DyLi3Sb2 (P-3m1), magnesium atom occupying a dysprosium lattice site by ML-r2SCAN with HSE06 band edges (remark: further charges may be stable; 4f levels left out) → donor ionization energy (+/0) 0.34 eV